Surrogate-model predictions

ML-estimated r2SCAN+rVV10 gives cubic Laves phase ZrW2 (111) on cubic ScPtSb (100) (remark: this method failed a lab check: work of separation) a work of separation of 3.35 J m-2.
ML-estimated r2SCAN+rVV10 gives tetragonal Ir3Si (101) on trigonal SrMg2As2 (10-11) (remark: this method failed a lab check: work of separation) a work of separation of 1.66 J m-2.